These calculated values have been blurred a little, so none is exact

Mg on Si's site next to Si on C's site in 4H-SiC [P63mc] was studied in approximate DFT-HSE06, where its Eb for Mg_Si′ + Si_C× ⇌ (Mg_Si–Si_C)′ (energy cost of separating the pair) equals 1.15 eV.
Within approximate DFT-HSE06, F in an interstitial position neighboring a Mn substitutional on Ga in GaN (remark: Mn_Ga–F_i can rearrange into a lower defect; F_i can rearrange into a lower defect) is found to have an Eb for Mn_Ga× + Fᵢ′ ⇌ (Mn_Ga–Fᵢ)′ (energy cost of separating the pair) of 1.18 eV.
A Si substitutional on Al neighboring a Sc substitutional on Al in AlN was studied in approximate DFT-HSE06, where its Eb for Sc_Al× + Si_Al• + e⁻ ⇌ (Sc_Al–Si_Al)× (energy cost of separating the pair) equals 0.6 eV.
A Hf substitutional on Y neighboring a Hf substitutional on Y in cubic O₃Y₂ was studied in approximate DFT-HSE06, where its Eb for Hf_Y× + Hf_Y× ⇌ (Hf_Y–Hf_Y)× (energy cost of separating the pair) equals 0.27 eV.
A Si substitutional on Al neighboring a N substitutional on O in rhombohedral AlLaO₃ was studied in approximate DFT-HSE06, where its Eb for neutral defects (energy cost of separating the pair) equals 4.16 eV.
Within approximate DFT-HSE06, In on Ga's site next to Zr on Ga's site in beta-Ga2O3 [C2/m] is found to have an Eb for Fermi level at the host's own trapped hole's level (energy cost of separating the pair) of 0.29 eV.
A La substitutional on Al neighboring a Cl substitutional on O in alpha-Al₂O₃ was studied in approximate DFT-HSE06, where its Eb for Cl_O• + La_Al× ⇌ (Cl_O–La_Al)• (energy cost of separating the pair) equals 0.49 eV.
A C substitutional on N neighboring B on the N site in h-BN [#194] was studied in approximate DFT-HSE06, where its Eb for B_N× + C_N× ⇌ (B_N–C_N)× (energy cost of separating the pair) equals 1.27 eV.
A N substitutional on O neighboring a N substitutional on O in MgO was studied in approximate DFT-HSE06, where its Eb for N_O• + N_O•• ⇌ (N_O–N_O)••• (energy cost of separating the pair) equals 3.94 eV.
Within approximate DFT-HSE06, a P vacancy neighboring an O substitutional on P in GaP (remark: O_P–v_P(-1) can rearrange into a lower defect; the host may rearrange around O_P–v_P(-1); O_P–v_P can rearrange into a lower defect; v_P can rearrange into a lower defect) is found to have an Eb for O_P× + V_P′ ⇌ (O_P–V_P)′ (energy cost of separating the pair) of 1.29 eV.
A Na substitutional on Ca neighboring a La substitutional on Ca in fluorite CaF₂ was studied in approximate DFT-HSE06, where its Eb for EF = Ev + Eg/2 (energy cost of separating the pair) equals 0.62 eV.
Within approximate DFT-HSE06, a Zr substitutional on Hf neighboring a Mg substitutional on Hf in monoclinic HfO₂ [#14] is found to have an Eb for Mg_Hf′′ + Zr_Hf× ⇌ (Mg_Hf–Zr_Hf)′′ (energy cost of separating the pair) of -0.07 eV.
Si on Zr's site next to Sr on Zr's site in monoclinic ZrO2 [P21/c] was studied in approximate DFT-HSE06 (remark: the host may rearrange around Si_Zr–Sr_Zr(0); the host may rearrange around Sr_Zr(0)), where its Eb for Si_Zr× + Sr_Zr× ⇌ (Si_Zr–Sr_Zr)× (energy cost of separating the pair) equals 1.44 eV.
In at a substitutional site neighboring B at a substitutional site in Si was studied in approximate DFT-HSE06, where its Eb for B_Si′ + In_Si× ⇌ (B_Si–In_Si)′ (energy cost of separating the pair) equals 0.44 eV.
Within approximate DFT-HSE06, an O vacancy neighboring a Na substitutional on Cu in cuprite Cu₂O is found to have an Eb for neutral defects (energy cost of separating the pair) of -0.22 eV.
A Na substitutional on Cd neighboring an Ag substitutional on Cd in CdTe was studied in approximate DFT-HSE06, where its Eb for Ag_Cd× + Na_Cd′ + h⁺ ⇌ (Ag_Cd–Na_Cd)× (energy cost of separating the pair) equals 0.69 eV.
A Ti substitutional on Si neighboring a C substitutional on N in beta-N₄Si₃ was studied in approximate DFT-HSE06, where its Eb for EF = Ev + Eg/2 (energy cost of separating the pair) equals -0.15 eV.
Within approximate DFT-HSE06, a W substitutional on Hf neighboring a Ga substitutional on Hf in HfO₄Zr [#7] (an ordered alloy) (remark: a level of Ga_Hf–W_Hf may be missing) is found to have an Eb for Ga_Hf′ + W_Hf•• ⇌ (Ga_Hf–W_Hf)• (energy cost of separating the pair) of 1.01 eV.
Within approximate DFT-HSE06, an O substitutional on Se neighboring a N substitutional on Se in 2H-Se₂W is found to have an Eb for p-type limit, EF = Ev (energy cost of separating the pair) of 0.11 eV.
Within approximate DFT-HSE06, N on the O site neighboring a F substitutional on O in sinoite (N₂OSi₂) is found to have an Eb for F_O• + N_O× ⇌ (F_O–N_O)• (energy cost of separating the pair) of -0.27 eV.
Within approximate DFT-HSE06, C on S's site next to interstitial H in 2H-WS2 [P63/mmc] is found to have an Eb for C_S′ + Hᵢ× ⇌ (C_S–Hᵢ)′ (energy cost of separating the pair) of 4.28 eV.
Within approximate DFT-HSE06, H in an interstitial position neighboring Si at a substitutional site in Ge is found to have an Eb for p-type limit, EF = Ev (energy cost of separating the pair) of -0.15 eV.
A vacancy of O next to a vacancy of Zr in ZrSiO4 [I41/amd] was studied in approximate DFT-HSE06 (remark: v_O–v_Zr(-4) may not be converged; v_Zr(-4) may not be converged), where its Eb for V_O× + V_Zr′′′′ ⇌ (V_O–V_Zr)′′′′ (energy cost of separating the pair) equals 0.36 eV.
Si on In's site next to interstitial H in zinc-blende InP [F-43m] was studied in approximate DFT-HSE06, where its Eb for neutral defects (energy cost of separating the pair) equals 0.97 eV.
Within approximate DFT-HSE06, an O vacancy neighboring a F substitutional on O in c-In₂O₃ is found to have an Eb for F_O• + V_O•• ⇌ (F_O–V_O)••• (energy cost of separating the pair) of -0.9 eV.
Within approximate DFT-HSE06, an O self-interstitial neighboring a Zr substitutional on Si in low quartz (O₂Si) is found to have an Eb for Zr_Si× + Oᵢ• + h⁺ ⇌ (Zr_Si–Oᵢ)•• (energy cost of separating the pair) of 1.98 eV.
A Sn vacancy neighboring a Sn vacancy in α-OSn [#129] was studied in approximate DFT-HSE06 (remark: the host may rearrange around v_Sn–v_Sn(-2)), where its Eb for V_Sn′′ + V_Sn′′ + 2 h⁺ ⇌ (V_Sn–V_Sn)′′ (energy cost of separating the pair) equals -0.01 eV.
Sn on Zn's site next to interstitial H in wurtzite ZnO [P63mc] was studied in approximate DFT-HSE06, where its Eb for neutral defects (energy cost of separating the pair) equals 0.5 eV.
Within approximate DFT-HSE06, B at a substitutional site neighboring Al at a substitutional site in cubic diamond (C) is found to have an Eb for Al_C× + B_C′ ⇌ (Al_C–B_C)′ (energy cost of separating the pair) of 0.05 eV.
Within approximate DFT-HSE06, a Te substitutional on As neighboring a N substitutional on As in AsGa is found to have an Eb for N_As× + Te_As• ⇌ (N_As–Te_As)• (energy cost of separating the pair) of -0.23 eV.
Within approximate DFT-HSE06, a Sc vacancy neighboring an Al substitutional on Sc in C-type O₃Sc₂ (remark: the host may rearrange around Al_Sc–v_Sc(+2); the host may rearrange around v_Sc(+2); a lower state of v_Sc(+2) may be missing) is found to have an Eb for Fermi level at the host's own trapped hole's level (energy cost of separating the pair) of 0.62 eV.
Within approximate DFT-HSE06, H in an interstitial position neighboring an Ag substitutional on Zn in zinc-blende SZn is found to have an Eb for Ag_Zn′ + Hᵢ′ ⇌ (Ag_Zn–Hᵢ)′′ (energy cost of separating the pair) of -0.44 eV.